PrGd7V8O32 (I-4, no. 82)
functional: ML-r2SCAN
bulk modulus K: 141 GPa